Wherever a method is named below, the value is a machine-learned estimate of what it would give, not a calculation or measurement. Some random noise has been added.

The predicted relaxed work of separation (impurity left on the energetically preferred surface) for the Co(0001)-on-Ti-ended tetragonal perovskite-type PbTiO3(100) interface carrying N impurities at 1.2e15 cm⁻² (remark: this method failed a lab check: a work of adhesion's change between two substrates), using ML-estimated r2SCAN+rVV10, is about 0.79 J/m2.
The table lists the ML-estimated r2SCAN relaxed film-substrate work of separation for Pt3Sn(111) in contact with O-ended delafossite-type PdCoO2(0001) across an interface containing 11.2 atoms/nm² of S (remark: not checked against measurements) as about 0.08 J/m2.
For Pt(111) on rutile-type IrO2(110) with 3.8e14 F atoms per square centimetre where the two meet (remark: this method has passed no lab check, and failed one on pairs that react), ML-estimated r2SCAN+rVV10 gives the work of separation (relaxed separated slabs minus the joined interface, per unit area, with the impurity on its preferred side) as 1.4 J/m².
For reference, the ML-estimated r2SCAN+rVV10 interfacial work of separation (both surfaces relaxed, impurity retained by the one that binds it more strongly) for Al3Sc(111) on anti-CdI2-type Ta2C(0001) with N at an areal density of 11.1 nm^-2 between them (remark: this method has passed no lab check, and failed one on pairs that react) is 2.8 J/m².
The ML-estimated r2SCAN+rVV10 prediction for the relaxed work of separation (impurity left on the energetically preferred surface) of Mo(110)/NbC(001) (rock salt structure) with F at a coverage of 0.14 ML between film and substrate (remark: this method has passed no lab check, and failed one on pairs that react) is 2.5 J/m2.
With exchange and correlation described by ML-estimated r2SCAN, the impurity-modified work of separation for In(101) on aluminium diboride-type ScB2(10-11) with Cl at 0.33 monolayer coverage between them (remark: not checked against measurements) is about 0.58 J/m2.
The ML-estimated r2SCAN+rVV10 data give the impurity-modified work of separation for Pd(001) on Sr-ended orthorhombic perovskite-type SrSnO3(010) with 4.6 N atoms per square nanometre where the two meet (remark: this method failed a lab check: a work of adhesion's change between two substrates) as 0.9 J/m².
For a system consisting of K(110) on MoC(10-11) (tungsten carbide structure) with an amount of C equivalent to 1.50 ML between them (remark: this method has passed no lab check, and failed one on pairs that react), the ML-estimated r2SCAN+rVV10 relaxed work of separation (cost per unit area of detaching the film, with the impurity on the more favourable face) is about 1.28 J/m².
The ML-estimated r2SCAN functional places the relaxed work of separation for La2SiO5(100) (X1 oxyorthosilicate structure) covered first with F at 2.00 monolayer coverage and then with Sb(0001) (remark: not checked against measurements) at 1.1 J/m².
